Machine-learning estimates, not calculations

## tetragonal Nb5Si3(101) on a tetragonal Hf3Si2(110) substrate
surrogate r²SCAN+rVV10 results
work of separation: 4.53 J/m²

## Im-3m Fe(110) on F-43m BeTe(110)
surrogate r²SCAN+rVV10 results
remark: this method failed a lab check: work of separation
work of separation: 1.64 J/m²

## CuAu(101)/LiAlO2(100) (γ-LiAlO2 structure) stack
surrogate r²SCAN+rVV10 results
remark: this method failed a lab check: a work of adhesion's change between two substrates
work of separation: 0.54 J/m²

## MoSi2-type TaNi2(001) on an orthorhombic CuTe(001) substrate
surrogate r²SCAN+rVV10 results
work of separation: 1.8 J/m²